Properties predicted by machine learning.

[ML-r2SCAN+rVV10] Ni(111) coating on Ti-ended Ti2AlN(0001) (211 MAX structure) (remark: this method failed a lab check): work of separation W_sep = 5.62 J m⁻²
[ML-r2SCAN+rVV10] TiAl(101) on Ni2Si(210) (Co2Si structure) (remark: this method failed a lab check): work of separation W_sep = 3.83 J m⁻²
[ML-r2SCAN+rVV10] Bi(0001) coating on Mo2C(110) (ζ-Fe2N structure) (remark: this method failed a lab check): work of separation W_sep = 1.99 J m⁻²
[ML-r2SCAN+rVV10] Sb(0001) coating on Ti2N(110) (anti-rutile structure) (remark: this method failed a lab check): work of separation W_sep = 2.35 J m⁻²
[ML-r2SCAN+rVV10] CuPd(110) coating on WB(110) (α-MoB structure) (remark: this method failed a lab check): work of separation W_sep = 3.66 J m⁻²
[ML-r2SCAN+rVV10] Rh(111) on Mo2C(110) (ζ-Fe2N structure) (remark: this method failed a lab check): work of separation W_sep = 4.69 J m⁻²
[ML-r2SCAN+rVV10] Ga(010) coating on SnO2(100) (rutile structure) (remark: this method failed a lab check): work of separation W_sep = 1.59 J m⁻²
[ML-r2SCAN+rVV10] Pd(111) on MgF2(101) (rutile structure) (remark: this method failed a lab check): work of separation W_sep = 0.59 J m⁻²